ML-HSE06 predicts that HgBe7Sc7C7F9 (Immm, orthorhombic) has an estimated band gap of 0.85 eV.